# Properties predicted by machine learning for possibly hypothetical materials

ML-DFT-r2SCAN predicts that Sc₄Rh₅Mg in P4/mmm, #123 has a lightness (L*) of 75.0.

ML-DFT-r2SCAN predicts that La₂Zn₄PdAs₃ in P4̄m2, #115 has a lightness (L*) of 76.2.

ML-r2SCAN+rVV10 predicts that Nb₂Cd₂CoSb₂P₃ in C2/m, #12 has a lightness (L*) of 75.3.

ML-DFT-r2SCAN gives UIr4Sn in F-43m a lightness (L*) of 82.4.